Al27Sb26N (space group P1, triclinic), antisite nitrogen on the aluminum sublattice, growth conditions most conducive to defect formation
functional: ML-r²SCAN with HSE06 band edges
remark: further charges may be stable
defect formation energy E^f for a mid-gap Fermi level: 4.98 eV

boron oxide (01−11)–bismuth (0001) interface
functional: ML-r²SCAN+rVV10
remark: this method failed a lab check
separation work: 0.19 J/m²

Ca2YRh4Pt (space group P4/mmm, tetragonal)
functional: ML-r²SCAN
free-carrier plasma frequency: 4.56 eV

VNi2Ga contact on silicon (100)
functional: ML-r²SCAN
interfacial energy: 0.17 J/m²